Estimates from a network trained on simulations for materials that may not exist (not calculations).

orthorhombic Nb2C(011)/pyrochlore La2Zr2O7(110) / ML-r2SCAN+rVV10 with HSE06 band edges (remark: this method failed a lab check) / n-type SBH: 1.4 eV
orthorhombic AcCoAs3O7 (010) surface in Cmme, from the bulk band edges / ML-HSE06 / ionisation energy: 6.4 eV